crystal	theory	interface energy [J/m²]
Er5Si3 on top of Si(110), with segregated As	ML-r2SCAN	0.14
Ca on GaP(110)	ML-r2SCAN	-2.54
Ca on top of GaAs(110)	ML-r2SCAN	-3.12
CaGe on top of GaN(0001)	ML-r2SCAN	1.21
ZrNi2Si2 on Si(110)	ML-r2SCAN	1.25
ZrGa2 on top of Si(100)	ML-r2SCAN	0.90
Cr3Si on GaAs(110)	ML-r2SCAN	2.12
YSi on top of diamond(111)	ML-r2SCAN	3.05